Machine-learning estimates, not calculations

hexagonal Ru (10-11) on top of rhombohedral LaAlO3 (0001) | surrogate r2SCAN+rVV10 (remark: this method failed a lab check: work of separation) | ideal work of separation (W_sep) 1.24 J/m2
CrB-type TaB (010) on top of fcc Pd (110) | surrogate r2SCAN+rVV10 | ideal work of separation (W_sep) 5.46 J/m2
hexagonal GaN (10-10) on top of B1 KI (100) | surrogate r2SCAN+rVV10 | ideal work of separation (W_sep) 0.69 J/m2
tetragonal TiAl3 (112) on top of hexagonal GaN (11-20) | surrogate r2SCAN+rVV10 (remark: this method failed a lab check: work of separation) | ideal work of separation (W_sep) 2.65 J/m2